A fitted model's guesses for materials that may not exist (not simulated directly)

[ML-DFT (r2SCAN)] MnNb4Mg3 [I4/mmm]: reflectivity (550 nm) = 59.2 %
[ML-DFT (r2SCAN)] Ba5SrLa4 [P4/mmm]: reflectivity (550 nm) = 58.3 %